Estimates for ideal, clean interfaces

* WC-type ZrTe(11-20) grown on orthorhombic LaAsTe(001): estimated r2SCAN+rVV10 (remark: this method failed a lab check: work of separation) work of interfacial separation 0.89 J/m2
* monazite-type LaVO4(001) grown on MoSi2-type OsAl2(001): estimated r2SCAN+rVV10 work of interfacial separation 2.33 J/m2
* orthorhombic RbO(011) grown on chalcopyrite AgAlTe2(110): estimated r2SCAN+rVV10 work of interfacial separation 0.27 J/m2
* cubic SiC2N4(110) grown on tetragonal Ba2PbO4(110): estimated r2SCAN+rVV10 work of interfacial separation 0.38 J/m2
* tetragonal TiAlN2(110) [rock salt (100)] grown on SiC(110) [F-43m]: estimated r2SCAN+rVV10 (remark: this method failed a lab check: work of separation) work of interfacial separation 2.01 J/m2
* M'-GdTaO4(010) grown on rhombohedral RbTmS2(0001): estimated r2SCAN+rVV10 work of interfacial separation 0.29 J/m2
* A15 Nb3Au(100) grown on cubic Cs2PtCl6(111): estimated r2SCAN+rVV10 (remark: this method failed a lab check: work of separation) work of interfacial separation 1.64 J/m2
* tetragonal Nb5Se4(110) grown on orthorhombic CaBr2(100): estimated r2SCAN+rVV10 (remark: this method failed a lab check: work of separation) work of interfacial separation 0.55 J/m2
* monoclinic TaTe2(20-1) grown on tetragonal Ni2B(211): estimated r2SCAN+rVV10 work of interfacial separation 1.22 J/m2
* B2 TiTc(100) grown on cubic TaC(100): estimated r2SCAN+rVV10 work of interfacial separation 5.84 J/m2
* orthorhombic SrCaGe(100) grown on trigonal BaMg2Bi2(10-11): estimated r2SCAN+rVV10 work of interfacial separation 0.8 J/m2
* Ni(001) on Mo2C(111) (ζ-Fe2N structure): estimated r2SCAN+rVV10 (remark: this method has passed no lab check, and failed one on pairs that react) work of separation (WoS) 3.91 J/m2
* R-3m Y2C(10-14) on Cmce CoGe2(110): estimated r2SCAN+rVV10 work of interfacial separation 2.64 J/m2
* CsCl-type TbZn(110) grown on cubic BAs(110): estimated r2SCAN+rVV10 (remark: this method failed a lab check: work of separation) work of interfacial separation 2.45 J/m2
* Pm-3m LaZn(100) on R-3 BaSnF6(10-10): estimated r2SCAN+rVV10 (remark: this method failed a lab check: work of separation) work of interfacial separation 2.34 J/m2
* L12 ThRh3(100) grown on cubic ScAl3(100): estimated r2SCAN+rVV10 work of interfacial separation 6.63 J/m2
* tetragonal Hf3Te2(001) grown on monoclinic ScNbO4(110): estimated r2SCAN+rVV10 (remark: this method failed a lab check: work of separation) work of interfacial separation 0.3 J/m2
* tetragonal W2B(101) grown on zircon-type CaCrO4(101): estimated r2SCAN+rVV10 (remark: this method failed a lab check: work of separation) work of interfacial separation 2.14 J/m2
* orthorhombic YCuS2(100) grown on emplectite BiCuS2(001): estimated r2SCAN+rVV10 work of interfacial separation 0.85 J/m2
* trigonal CaMg2N2(10-11) grown on orthorhombic BaMgF4(010): estimated r2SCAN+rVV10 work of interfacial separation 0.58 J/m2
* cubic AuZn(111) grown on hexagonal Hf(0001): estimated r2SCAN+rVV10 work of interfacial separation 3.71 J/m2
* orthorhombic Ru4Si3(001) grown on tetragonal AgTcO4(001): estimated r2SCAN+rVV10 (remark: this method failed a lab check: work of separation) work of interfacial separation 1.65 J/m2
* tetragonal CuAl2(101) grown on cubic TmMg(110): estimated r2SCAN+rVV10 work of interfacial separation 2.52 J/m2
* P63/mmc Lu(10-11) on I41/amd GdVO4(100): estimated r2SCAN+rVV10 (remark: this method failed a lab check: work of separation) work of interfacial separation 2.91 J/m2